# Machine-learning estimates for known or invented materials (not simulated directly)

Calculations on ZnSr3Ti4O12 (space group #100) with ML-HSE06 yield a refractive index of 2.23. With ML-r²SCAN, we obtain for Ca3Al2P4 (space group #15) a refractive index of 2.76. With ML-r²SCAN, we obtain for Lu6Sc5AlO18 (space group Cm) a refractive index of 1.99. With ML-r²SCAN, we obtain for BaInF5 (space group #15) a refractive index of 1.492. With ML-HSE06, we obtain for Mn2PtS6 (space group #12) a refractive index of 3.48. Calculations on CaScAsF2 (space group #186) with ML-r2SCAN, of the electrons alone, at long wavelengths yield a refractive index of 2.48. Calculations on CuMgP2O7 (space group P-1) with ML-HSE06 yield a refractive index of 1.69. With ML-HSE06, we obtain for Hf2Zr2NbGaO12 (space group #2) a refractive index of 2.15. Calculations on CaYbAsF2 (space group #186) with ML-r2SCAN, of the electrons alone, at long wavelengths yield a refractive index of 2.72. Calculations on SnBi2Cl12 (space group P-1) with ML-HSE06 yield a refractive index of 1.90. With ML-HSEsol, of the electrons alone, at long wavelengths, we obtain for Rb4NaSn8PoBr3Cl16 (space group #1) a refractive index of 2.00. Calculations on MgF2 (magnesium fluoride) (space group #141) with ML-HSE06 yield a refractive index of 1.360. Calculations on Ba2SrMoO6 (space group #12) with ML-HSE06 yield a refractive index of 2.03. With ML-r²SCAN, we obtain for AgMgAlS3 (space group #8) a refractive index of 2.17. Calculations on Au2(TeO3)2(TeO4) (space group #36) with ML-HSE06 yield a refractive index of 2.22. Calculations on Ti10Cr8SnRuO36 (space group C2/m) with ML-HSE06, on the structure from r2SCAN+U, of the electrons alone, at long wavelengths yield a refractive index of 2.39. With ML-r2SCAN+U and HSE06, we obtain for MnHfSb2O8 (space group #65) a refractive index of 2.02. With ML-HSE06, we obtain for GaAs2O6 (space group #173) a refractive index of 1.75. Calculations on La12Mo3WO24 (space group #193) with ML-r²SCAN yield a refractive index of 2.29. With ML-HSE06, we obtain for HfWO5 (space group C2/c) a refractive index of 1.96. With ML-r²SCAN, we obtain for Ra3Sr7BiBO13 (space group #2) a refractive index of 1.97. With ML-r²SCAN, we obtain for MgNb2Se4 (space group #58) a refractive index of 3.66. Calculations on LaYSc2O6 (space group #26) with ML-r²SCAN yield a refractive index of 2.12. With ML-HSE06, we obtain for Sr6HfO8 (space group #225) a refractive index of 1.79. With ML-r²SCAN, we obtain for Ca4V6O19 (space group #197) a refractive index of 2.19. With ML-r2SCAN and r2SCAN+rVV10, we obtain for BaAg2Se2 (space group P-3m1) a refractive index of 2.69. Calculations on Li2NiSe2O8 (space group #2) with ML-HSE06 yield a refractive index of 1.69. With ML-HSE06, we obtain for Y3Mg2P3O14 (space group #166) a refractive index of 1.73. Calculations on LiNbO3 (lithium niobate) (space group #167) with ML-r2SCANh, of the electrons alone, at long wavelengths yield a refractive index of 2.30. With ML-r²SCAN, we obtain for GaV3O9 (space group #15) a refractive index of 1.96. Calculations on AgCuRuO4 (space group #74) with ML-HSE06 yield a refractive index of 3.12. Calculations on Zr4Se2S3O3 (space group Cm) with ML-HSE06 yield a refractive index of 2.64.